Learned estimates of DFT results for possibly hypothetical materials (not simulated directly).

interface between TaB$_{2}$ and diamond (111) by ML-r²SCAN with HSE06 band edges (remark: this method failed a lab check) -> Φ$_{Bn}$ 4.41 eV